Surrogate-model predictions

Crystal, Functional, Remark, Work of separation [J/m²]
cubic AuZn (100)/hexagonal SrCuAs (0001) stack, ML-estimated r2SCAN+rVV10, this method failed a lab check: work of separation, 1.17
cubic Si (110)/α-SnWO₄ (010) stack, ML-estimated r2SCAN+rVV10, -, 1.08
cubic DyH₂ (110)/orthorhombic MgGeN₂ (010) stack, ML-estimated r2SCAN+rVV10, this method failed a lab check: work of separation, 1.71
hexagonal PtSb (101̄1)/β′-TaRu (111) stack, ML-estimated r2SCAN+rVV10, -, 3.57
cubic ScSe (100)/tetragonal Mn₂Au (001) stack, ML-estimated r2SCAN+rVV10, -, 1.59
tetragonal TiAl (001)/C40 NbGe₂ (101̄1) stack, ML-estimated r2SCAN+rVV10, -, 3.96
orthorhombic BaAg₂ (011)/hexagonal MoC (112̄0) stack, ML-estimated r2SCAN+rVV10, -, 1.6
La (001)/N-terminated Ta₂N (1̄21̄1) (ε-Fe2N structure), ML-estimated r2SCAN+rVV10, "this method has passed no lab check, and failed one on pairs that react", 2.64
hexagonal Nb₃S₄ (112̄0)/body-centered tetragonal In (101) stack, ML-estimated r2SCAN+rVV10, -, 0.91
cubic SrHg (110)/cubic SnTe (110) stack, ML-estimated r2SCAN+rVV10, this method failed a lab check: work of separation, 1.03
R-3m Sb(0001) on I4/mcm RbN3(100), ML-estimated r2SCAN+rVV10, this method failed a lab check: work of separation, 0.22
Ca (111)/BaF₂ (111) (fluorite structure), ML-estimated r2SCAN+rVV10, this method failed a lab check: a work of adhesion's change between two substrates, 0.5
Pt₃Sn (111)/TiO₂ (101) (anatase structure), ML-estimated r2SCAN+rVV10, this method failed a lab check: a work of adhesion's change between two substrates, 0.74
C15 NdMg₂ (110)/tetragonal Cu₂ZnGeSe₄ (101) stack, ML-estimated r2SCAN+rVV10, this method failed a lab check: work of separation, 2.3
TiO₂ (101) [I4₁/amd]/rhombohedral Cs₂O (0001) stack, ML-estimated r2SCAN+rVV10, -, 0.45
Pm-3m SrMnO3(100) on P4/nmm WO3(001), ML-estimated r2SCAN+rVV10, -, 1
cubic MgAg (100)/orthorhombic GeAsSe (001) stack, ML-estimated r2SCAN+rVV10, this method failed a lab check: work of separation, 1.02
I4/mmm HfH2(101) on Ama2 Sr2SnS4(100), ML-estimated r2SCAN+rVV10, this method failed a lab check: work of separation, 0.54
Pnnm CrB4(101) on P63/mmc TaS2(0001), ML-estimated r2SCAN+rVV10, -, 1.61
tetragonal CuInSe₂ (110)/cation-ordered rock-salt Li₃NbO₄ (110) stack, ML-estimated r2SCAN+rVV10, -, 0.63
cubic ScB₁₂ (111)/hexagonal CdSe (0001)A stack, ML-estimated r2SCAN+rVV10, this method failed a lab check: work of separation, 1.16
L12 NbIr₃ (100)/hexagonal Ta₂AlC (0001) stack, ML-estimated r2SCAN+rVV10, -, 6.95
Fm-3m Fe3Si(100) on I4/mmm ZrH2(101), ML-estimated r2SCAN+rVV10, -, 2.96
rhombohedral Bi (011̄2)/monoclinic Nb₂Se (100) stack, ML-estimated r2SCAN+rVV10, -, 1.22